{"compound": "amorphous As22Te13Se44S21", "method": "an ML model of a learned potential", "dens. [g/cm^3]": 4.07}
{"compound": "Sb₀.₃B₀.₀₇Te₀.₃₉S₀.₂₄ glass", "method": "an ML model of a learned potential", "dens. [g/cm^3]": 5.06}
{"compound": "amorphous Sb35Te65", "method": "an ML model of a learned potential", "dens. [g/cm^3]": 6.08}
{"compound": "Si₀.₂₄Sb₀.₂₅S₀.₅₁ glass", "method": "an ML model of a learned potential", "dens. [g/cm^3]": 2.82}
{"compound": "silicon yttrium oxynitride glass (Y/(Si+Y) = 0.21, N/(N+O) = 0.05)", "method": "an ML model of a learned potential", "dens. [g/cm^3]": 2.85}
{"compound": "amorphous Se69Sc31 oxynitride with 19% N", "method": "an ML model of a learned potential", "dens. [g/cm^3]": 3.88}
{"compound": "Sr₀.₃₉Si₀.₃₃Al₀.₂₈O₁.₄₇ glass", "method": "an ML model of a learned potential", "dens. [g/cm^3]": 3.39}
{"compound": "silicon magnesium scandium oxynitride glass (Mg/(Si+Mg+Sc) = 0.11, Sc/(Si+Mg+Sc) = 0.09, N/(N+O) = 0.15)", "method": "an ML model of a learned potential", "dens. [g/cm^3]": 2.53}
{"compound": "As₀.₂₇Sb₀.₃₄S₀.₃₉ glass", "method": "an ML model of a learned potential", "dens. [g/cm^3]": 4.37}
{"compound": "amorphous Si75Al14Sc11 oxynitride with 22% N", "method": "an ML model of a learned potential", "dens. [g/cm^3]": 2.63}
{"compound": "Si₀.₆₈Ti₀.₂₄Ta₀.₀₈O₂.₀₄ glass", "method": "an ML model of a learned potential", "dens. [g/cm^3]": 2.85}
{"compound": "Si₀.₀₅As₀.₆₅Se₀.₀₆S₀.₂₄ glass", "method": "an ML model of a learned potential", "dens. [g/cm^3]": 3.74}